Predictions of a model fitted to DFT for known or invented materials

When amorphous 42.9Ta$_{2}$O$_{5}$-51.4TiO$_{2}$-5.7HfO$_{2}$ (mol%) is calculated with ML-r2SCAN with HSE06's shift (remark: a learned potential made the glass; this method failed a lab check), the estimated Tauc-plot optical bandgap is 4.31 eV.

We ran ML-r2SCAN with HSE06's shift on amorphous 48.1TiO$_{2}$-42.6ZrO$_{2}$-9.3Bi$_{2}$O$_{3}$ (mol%) (remark: a learned potential made the glass; this method failed a lab check) and found that its estimated Tauc-plot optical bandgap is 3.95 eV.

We ran ML-r2SCAN with HSE06's shift on amorphous 80.9SiO$_{2}$-10.7La$_{2}$O$_{3}$-6.7MgO-1.7K$_{2}$O (mol%) (remark: a learned potential made the glass; this method failed a lab check) and found that its estimated Tauc-plot optical bandgap is 6.59 eV.

When amorphous 59La$_{2}$O$_{3}$-21.3SiO$_{2}$-14.8ZrO$_{2}$-4.9Al$_{2}$O$_{3}$ (mol%) is calculated with ML-r2SCAN with HSE06's shift (remark: a learned potential made the glass; this method failed a lab check), the estimated Tauc-plot optical bandgap is 5.31 eV.